Estimates, from a fitted model

Each compound, then its ML-estimated electrical resistivity [microhm-centimetres]
TbCu2Ga | 35.6
Zr4Mn2O | 160
EuNiSb (F-43m, No. 216) | 126
B6Ba0.55Nd0.45 | 23.3
Y3Rh4Sn13 | 84
In3As | 64
Rh1.0152Li0.0648Ge | 102
TbRh3C | 81
BeCo2Sb2 | 51
Y4Re6O19 | 272
LaPd1.88Ni0.12P2 | 51
CeAl0.71Ge1.29 | 120
PrGePd | 181
EuAl6 | 72
YbCu2Pb | 26.6
Na2RbNb17 | 56
SrFeNiAs2 | 96
CsCo | 86
Ta3AlC (Cmcm, No. 63) | 55
BaSi2Ir2 (Fddd, No. 70) | 63
Ca3Ni4Se4 | 80
Y2SnCr2 | 166
Co17Se18 (P3_121, No. 152) | 87
Ti2Al8O | 44.8